At the ML-r2SCAN+rVV10 level, P63/mmc Zr3Al3C5(0001) on Fm-3m VN(100) shows a minimum distance across the interface d_min of 1.91 Å.